C$_{7}$H$_{12}$Cl$_{3}$VNO (space group C2/c, No. 15) / ML-r2SCAN+rVV10 / electron effective mass m*: 20.4 m₀